Machine-learning estimates, not calculations

surrogate r2SCAN+rVV10 gives F-43m LiZnP(110) on Fm-3m NaI(110) a work of separation of 0.31 J/m².

surrogate r2SCAN+rVV10 predicts that a Ru4Si3(001)/Ti2O(0001) junction has a work of separation of 5.22 J/m².

surrogate r2SCAN+rVV10 predicts that a Th(110)/AcH2(110) junction has a work of separation of 1.46 J/m².

surrogate r2SCAN+rVV10 gives a Pt(111)/Nb21S8(110) junction a work of separation of 5.43 J/m².

surrogate r2SCAN+rVV10 gives a TiSi(001)/SrCaSi(001) junction (remark: this method failed a lab check: work of separation) a work of separation of 1.4 J/m².

surrogate r2SCAN+rVV10 gives a CuTe(001)/W2B(001) junction a work of separation of 2.3 J/m².

surrogate r2SCAN+rVV10 gives a Ba3P14(010)/BaTe2(112) junction a work of separation of 0.66 J/m².

surrogate r2SCAN+rVV10 predicts that a CoAl(100)/CoGe(001) junction has a work of separation of 5.09 J/m².

surrogate r2SCAN+rVV10 predicts that a Ni3P(110)/PdCoO2(0001) junction has a work of separation of 3.88 J/m².

surrogate r2SCAN+rVV10 gives a CoAl(111)/PtAl(111) junction a work of separation of 5.17 J/m².

surrogate r2SCAN+rVV10 predicts that an AgI(110)/Ag2O(110) junction has a work of separation of 1.01 J/m².

surrogate r2SCAN+rVV10 gives a BaF2(110)/CuNbO3(110) junction a work of separation of 0.96 J/m².

surrogate r2SCAN+rVV10 predicts that a MgMoO4(110)/MgSiAs2(110) junction has a work of separation of 0.65 J/m².

surrogate r2SCAN+rVV10 predicts that I4/mmm In(110) on Amm2 KNbO3(010) (remark: this method failed a lab check: work of separation) has a work of separation of 0.56 J/m².

surrogate r2SCAN+rVV10 predicts that Pnma NiSi(001) on P63/mmc Dy(10-11) has a work of separation of 3.44 J/m².

surrogate r2SCAN+rVV10 predicts that P63/mmc Er(0001) on Fd-3m LaRh2(111) has a work of separation of 2.93 J/m².